Neural-network predictions for possibly hypothetical materials (not simulated directly):

glassy Ge0.29Sb0.23Se0.43S0.05; ML-r2SCAN+rVV10 (remark: a learned potential made the glass); E-modulus 26 GPa
La(0001) (P6_3/mmc) contact to La2Sn2O7(100) (Fd-3m); ML-r2SCAN+rVV10 with HSE06 band edges (remark: this method failed a lab check); n-type Schottky barrier height 0.1 eV
amorphous Hf68Sr32 oxynitride with 50% N; ML-DFT-r2SCAN (remark: a learned potential made the glass); static relative permittivity 19
In0.8125Al0.1875As0.4375Sb0.5625/Ga0.8125In0.1875Sb heterojunction (substrate: In0.5625Al0.4375Sb(001)); ML-HSE06 + SOC (remark: this method failed a lab check); VBO (In0.8125Al0.1875As0.4375Sb0.5625 relative to In0.1875Ga0.8125Sb) -0.3 eV
triclinic calcium nickel vanadium oxide (CaNi3V4O12) (space group P1, no. 1); ML-r2SCAN+U; rigidity modulus 103 GPa
tetragonal Fr2TaSBr5 (space group I4mm, no. 107); ML-r2SCAN+rVV10; enthalpy of formation -1.5 eV per atom
YCdTlTe3 (space group Pnma); ML-r2SCAN+rVV10; hole effective mass m_p* 0.6 m_0
VIr3Al2 (space group P4/mmm); ML-DFT-r2SCAN; bulk modulus 259 GPa
β-Al0.25In0.25Ga1.5O3/β-Al1.5Ga0.5O3 on β-AlGaO3(010); an ML model of a dielectric-dependent hybrid + SOC (remark: this method failed a lab check); VBO (β-Al0.25In0.25Ga1.5O3 relative to β-Al1.5Ga0.5O3) 0.2 eV
tetragonal ZnBeSi2N4 (space group I-4, no. 82), Ho incorporated on the Zn sublattice (HoZn); ML-r2SCAN+rVV10 with HSE06 band edges (remark: further charges may be stable; 4f levels left out); trap level E_t − E_v (+/0) 4.6 eV
RuIrZnGa (space group F-43m); ML-DFT-r2SCAN; bulk modulus 231 GPa
tetragonal Na2TeBr4 (space group I4/mmm, no. 139); ML-r2SCAN+rVV10; hole effective mass m_p* 4 m_0
cubic ordered CdTe0.75Se0.25 (space group P-43m, no. 215), F incorporated on the Se sublattice (FSe), at the defect's most favorable μ limit; ML-r2SCAN+rVV10 with HSE06 band edges (remark: further charges may be stable); formation energy (E_F = E_g/2) 1.0 eV
P63/mmc InSe(0001) on F-43m AlSb(110); ML-r2SCAN+rVV10 (remark: this method failed a lab check); work of separation 0.2 J/m²
Ce2Rh4Sn2B (space group P4/mmm), (102) surface; ML-DFT-r2SCAN; work function Φ 3.7 eV
Pt(111) bonded to rhombohedral oxyfluoride-type YOF(0001); ML-r2SCAN+rVV10 with HSE06 band edges; n-type Schottky barrier height 4.3 eV